1. SrZrO3/AgTaO3 on PbZr0.25Sn0.75O3(001): an ML model of a dielectric-dependent hybrid with spin–orbit coupling (remark: this method failed a lab check) electron barrier from the first layer into the second -1.66 eV
2. HfSiO4/Ru3Rh interface: ML-r²SCAN (remark: a learned potential made the glass) unrelaxed work of separation 1.04 J/m²